Surrogate-model predictions

According to surrogate HSE06, migration of interstitial Cu in SiC in P63mc (4H, charge +2) has a diffusion barrier of 1.69 eV.
According to ML-predicted r2SCAN, Sc_int^+3 in Ga2O3 (β-phase) has a hopping barrier for long-range diffusion of 0.85 eV.
According to ML-estimated HSE06, interstitial I [-1] in BAs in F-43m (zinc-blende) has a migration barrier of 1.76 eV.
According to ML-predicted r2SCAN, Mo_int, q = +4 in CdTe in F-43m (zinc-blende) has a kinetic barrier to long-range diffusion of 1.35 eV.
According to ML-estimated r2SCAN, the -6 state of the Ca_Ti–V_Ti complex in TiO2 (rutile) has a rate-limiting migration barrier of 1.89 eV.
At the estimated r2SCAN level, interstitial Zr in the 0 charge state in θ-Al2O3 shows a rate-limiting migration barrier of 1 eV.
According to ML-r2SCAN, titanium hopping via vacancies in ZnTe in F-43m (zinc-blende, on Zn's site, paired with a vacancy of Zn, charge -2) has a diffusion barrier of 1.46 eV.
According to estimated r2SCAN, interstitially diffusing B in the -1 charge state in GeO2 (α-quartz) has a migration enthalpy of 2.05 eV.